Approximate values from a learned model for possibly hypothetical materials.

[ML-r2SCAN+rVV10] fcc Cu(111)/sulvanite-type Cu3VSe4(110) interface (remark: this method failed a lab check): work of separation = 1.33 J/m²
[ML-r2SCAN+rVV10] P21/m HfSe3(001) on R-3m RbLuO2(0001) (remark: this method failed a lab check): work of separation = 0.44 J/m²
[ML-r2SCAN+rVV10] P42/mnm CrO2(100) on Pm-3m BaZrO3(100) (remark: this method failed a lab check): work of separation = 1.23 J/m²
[ML-r2SCAN+rVV10] cubic AlP(100)/hexagonal CdS(0001)B interface, lattice match 3 (remark: this method failed a lab check): work of separation = 2.61 J/m²
[ML-r2SCAN+rVV10] cubic AcH2(111)/monoclinic B4C(010) interface, lattice match 2 (remark: this method failed a lab check): work of separation = 2.74 J/m²
[ML-r2SCAN+rVV10] hexagonal Mo2GaC(0001)/tetragonal Mo3B2(100) interface (remark: this method failed a lab check): work of separation = 5.58 J/m²
[ML-r2SCAN+rVV10] tetragonal WO3(001)/tetragonal Cu2CdSnS4(001) interface, lattice match 2 (remark: this method failed a lab check): work of separation = 0.39 J/m²
[ML-r2SCAN+rVV10] cubic CaO(100)/tetragonal NbP(001) interface (remark: this method failed a lab check): work of separation = 1.55 J/m²
[ML-r2SCAN+rVV10] hexagonal CdS(10-10)/rock-salt NiO(100) interface (remark: this method failed a lab check): work of separation = 0.70 J/m²
[ML-r2SCAN+rVV10] Pnma Pd3B(001) on I-42d CuGaS2(110) (remark: this method failed a lab check): work of separation = 1.47 J/m²
[ML-r2SCAN+rVV10] cubic Cu3NbSe4(110)/delafossite PtCoO2(01-12) interface (remark: this method failed a lab check): work of separation = 0.99 J/m²
[ML-r2SCAN+rVV10] hexagonal WS2(0001)/orthorhombic BaSiO3(001) interface (remark: this method failed a lab check): work of separation = 0.32 J/m²
[ML-r2SCAN+rVV10] Fm-3m Co2FeAl(110) on I-4 Cu2ZnSnS4(100) (remark: this method failed a lab check): work of separation = 2.10 J/m²
[ML-r2SCAN+rVV10] P-3m1 MgO2H2(0001) on P-6c2 BaTiSi3O9(11-20) (remark: this method failed a lab check): work of separation = 0.50 J/m²
[ML-r2SCAN+rVV10] orthorhombic MgGeN2(010)/tetragonal Ga2AsP(112) [zincblende (110)] interface, lattice match 2 (remark: this method failed a lab check): work of separation = 1.32 J/m²
[ML-r2SCAN+rVV10] half-Heusler TaRuSb(100)/trigonal ZrS2(0001) interface (remark: this method failed a lab check): work of separation = 1.31 J/m²